Properties predicted by machine learning for materials that may not exist (not calculations):

ML-r2SCAN run on La3Ru4Al4 (space group I-43m) finished: degree of transport spin polarisation = 5 %
ML-r2SCAN run on Hf4RuGe (space group C2/c) finished: degree of transport spin polarisation = 4 %
ML-r2SCAN run on ZrMgHfFe (space group R3m) finished: degree of transport spin polarisation = 27 %
ML-r2SCAN run on Tm2Ni3B6 (space group Cmmm) (remark: 4f moments left out) finished: degree of transport spin polarisation = 8 %
ML-r2SCAN run on PuRu3B2 (space group No. 191) finished: degree of transport spin polarisation = -24 %
ML-r2SCAN run on MgRu (space group No. 227) finished: degree of transport spin polarisation = 15 %
ML-r2SCAN run on Cr4Cs11Si5 (space group R-3m) finished: degree of transport spin polarisation = 41 %
ML-r2SCAN run on FeIr4Al5 (space group P4/mmm) finished: degree of transport spin polarisation = 1 %